Calculated results with some random noise added

bixbyite In2O3, substitutional C on the O site in the first coordination shell of Mo at a site normally held by In by approximate HSE06 (remark: a level of C_O–Mo_In may be missing) -> binding energy (positive if they attract) (Fermi level at the conduction band's bottom) 2.12 eV